# Output of a DFT surrogate for possibly hypothetical materials

compound & symmetry & system & functional & κ$_{L}$ (avg., isotopically pure, 300 K, r2SCAN-BTE) [W/m·K] \\
\hline
hexagonal WB$_{3}$As$_{5}$ & #186 & temperature: 300 & ML-r²SCAN & 89 \\